Throughout this document, values are a machine-learned model's estimates of what the named functional would produce, not calculations or measurements. Some random noise has been added.

Estimated HSE06 puts the binding energy (drop in energy from two distant neutral defects to one neutral pair) for a pair of adjacent defects in SiGe comprising one Ni atom in place of a host Si atom and the F_i defect at 0.9 eV.
This section concerns Sb on the Ge sublattice and an interstitial Ag atom side by side in germanium, whose neutral-state binding energy in estimated HSE06 is 0.7 eV.
For the defect-pair binding energy of a pair of adjacent defects in germanium comprising Mn occupying one Ge site and interstitial S (remark: all defects neutral), estimated HSE06 yields 1.26 eV.
Checked the estimated HSE06 neutral-pair binding energy (positive when the pair is more stable than its separate neutral parts) for one Hf atom in an interstitial position and interstitial Mn on neighbouring sites in SiGe (F-43m) and got 1.2 eV.
